* a-ZrO2–PdW interface, interfacial oxygen 7 nm⁻²: ML-DFT-r2SCAN (remark: a learned potential made the glass) work per unit area to separate the interface without relaxation 2.5 J/m²